Estimates only: a machine-learned model predicted what each named method would give, and no value below is a calculation or measurement. Some random noise has been added.

Q: What is the surrogate r2SCAN interface segregation energy for a single O interstitial at the interface of Si(001) with an overlayer of amorphous TaYO4 (remark: an idealized interface; a learned potential made the glass)? A: -1.1 eV.
Method: surrogate r2SCAN; property: work of separation after relaxation; structure: olivine-type BeAl2O4(100) covered first with 7.3e14 B atoms per square centimetre and then with Rh(111) (remark: not checked against measurements); value: 2.2 J/m2.
In surrogate r2SCAN, the minimum segregation energy (interface minus semiconductor interior, at the most favourable site) associated with substitutional In on the Si site at the SiGe(001) face beneath a layer of Ti2In5 (relaxed from COD 7222709) (remark: an idealized interface) is about -1.19 eV.
Result for one Cl atom in an interstitial position at the junction of NiP and Si(110) (remark: an idealized interface), surrogate r2SCAN level, dopant segregation energy (positive if the dopant prefers the semiconductor interior to every interface site): about -1.30 eV.
Note on the Ge-on-Si substitution placed at the BeAu-on-Si(111) interface (remark: an idealized interface): best-site segregation energy with surrogate r2SCAN is -0.3 eV.
The table lists the surrogate HSE06 binding energy of the added interstitial for the Zn2V complex in Si after capturing a single Hf interstitial (remark: all defects neutral) as 2.8 eV.
At the surrogate HSE06 level, the binding energy of the added interstitial for the defect in Ge made by adding an interstitial Fe atom to the vacancy-centred Si4V cluster (remark: all defects neutral) is 4.36 eV.
The surrogate r2SCAN data give the relaxed work of separation (cost per unit area of detaching the film, with the impurity on the more favourable face) for Rh(111)/Sr2TiO4(001) (K2NiF4 structure) with an amount of S equivalent to 0.54 ML between film and substrate (remark: not checked against measurements) as about 0.28 J/m2.
